Machine-learning estimates, not calculations

{"formula": "monoclinic HfO2", "case": "As on Hf's site next to interstitial H", "xc": "estimated HSE06", "remark": "shallow levels aren't counted", "transition level above valence band (-2/-4) [eV]": 5.14}
{"formula": "zinc-blende GaAs", "case": "Cu on Ga's site next to Hf on Ga's site", "xc": "estimated HSE06", "remark": "shallow levels aren't counted", "0/-1 ionization level above the VBM [eV]": 0.23}
{"formula": "Ga2O3", "sg": "C2/m", "case": "Te_O–V_O pair [+2], β-phase", "xc": "ML-r2SCAN", "migration enthalpy [eV]": 2.73}
{"formula": "α-Al2O3", "case": "P on O's site next to interstitial Co", "xc": "ML-HSE06", "binding energy (positive if they attract) (Fermi level at mid-gap) [eV]": 1.35}
{"formula": "HfZrO4", "sg": "Pc", "case": "Ti_Hf substitutional defect adjacent to the Be_Zr substitutional defect, an ordered alloy", "xc": "surrogate HSE06", "remark": "shallow levels aren't counted", "-1/-2 level relative to the VBM [eV]": 1.35}
{"formula": "4H-SiC", "case": "In_Si substitutional defect paired with the Si-on-C substitution at nearest-neighbour distance", "xc": "ML-estimated HSE06", "binding energy of the +1 complex [eV]": 1.17}
{"formula": "SiO2", "case": "F on O moving with a neighbouring V_O [+3], α-quartz", "xc": "estimated HSE06", "migration enthalpy [eV]": 3.38}
{"formula": "wurtzite GaN", "case": "Hf on Ga's site next to O on N's site", "xc": "ML-estimated HSE06", "stabilization energy of the pair in Hf_Ga(+1) + O_N(+1) + 2 e⁻ → Hf_Ga–O_N(0) [eV]": -0.25}
{"formula": "cadmium telluride (CdTe)", "case": "complex formed by I on the Te site and a vanadium interstitial defect", "xc": "estimated DFT-HSE06", "remark": "shallow levels aren't counted", "transition level above valence band (+1/0) [eV]": 1.39}
{"formula": "hafnon, HfSiO4", "case": "+2 state of the interstitial Mn atom", "xc": "surrogate HSE06", "rate-limiting migration barrier [eV]": 0.36}
{"formula": "zinc-blende SiGe", "sg": "F-43m", "case": "H at an interstitial site next to the O-on-Ge substitution, an ordered alloy", "xc": "ML-estimated HSE06", "defect-pair binding energy for O_Ge(+1) + H_i(-1) → O_Ge–H_i(0) [eV]": 1.81}
{"formula": "cubic Sc2O3", "sg": "Ia-3", "case": "extra Cr atom between lattice sites next to a vacancy on the Sc sublattice", "xc": "surrogate HSE06", "defect-pair binding energy for v_Sc(-3) + Cr_i(+1) → v_Sc–Cr_i(-2) [eV]": 2.41}
{"formula": "rutile SnO2", "case": "complex of a Na atom occupying a Sn site and interstitial H", "xc": "estimated HSE06", "remark": "shallow levels aren't counted", "+1/0 ionization level above the VBM [eV]": 0.4}
{"formula": "zinc-blende ZnSe", "sg": "F-43m", "case": "interstitial chromium beside a chlorine atom occupying a selenium site", "xc": "surrogate HSE06", "association energy for Cl_Se(+1) + Cr_i(0) + e⁻ → Cl_Se–Cr_i(0) [eV]": 0.37}
{"formula": "c-In2O3", "case": "Mg-on-In substitution adjacent to the Cu interstitial", "xc": "ML-HSE06", "energy lowering upon pairing, Mg_In(-1) + Cu_i(+2) → Mg_In–Cu_i(+1) [eV]": 1.36}
{"formula": "rock-salt MgO", "case": "La occupying one Mg site directly beside the C-on-O substitution", "xc": "ML-predicted HSE06", "remark": "shallow levels aren't counted", "thermodynamic +7/+5 level above the valence band [eV]": 0.38}